Surrogate-model predictions for known or invented materials (not first-principles results):

1. Bi1 Ce4 Mo1 O21 P4 in #7, neutral vacant Mo site, μ_Mo at the Mo-rich limit: ML-DFT (r2SCAN) E_f (unrelaxed) 10.9 eV